Surrogate-model predictions

At the estimated r2SCAN+rVV10 level, α-Ga(100) covered by tetragonal NbPd3(101) shows an interface separation energy of 3.5 J m-2. According to estimated r2SCAN+rVV10, Cmcm Hf3AlN(021) on Fm-3m Ag(110) has an interface separation energy of 2.68 J m-2. According to estimated r2SCAN+rVV10, orthorhombic FeB(210) covered by orthorhombic HfSi(001) has an interface separation energy of 2.69 J m-2. According to estimated r2SCAN+rVV10, M-LiTa3O8(110) covered by cubic Laves phase LuIr2(110) (remark: this method failed a lab check: work of separation) has an interface separation energy of 2.22 J m-2. At the estimated r2SCAN+rVV10 level, cubic LiCl(100) covered by rhombohedral GeSb2Te4(0001) shows an interface separation energy of 0.25 J m-2. According to estimated r2SCAN+rVV10, tetragonal Fe2B(001) covered by orthorhombic Cu3Ge(001) has an interface separation energy of 3.3 J m-2. According to estimated r2SCAN+rVV10, Fm-3m HfN(100) on I4/mmm Sr4P2O(001) (remark: this method failed a lab check: work of separation) has an interface separation energy of 0.82 J m-2. According to estimated r2SCAN+rVV10, cubic GaAs(110) covered by C49 ZrSi2(021) (remark: this method failed a lab check: work of separation) has an interface separation energy of 1.21 J m-2.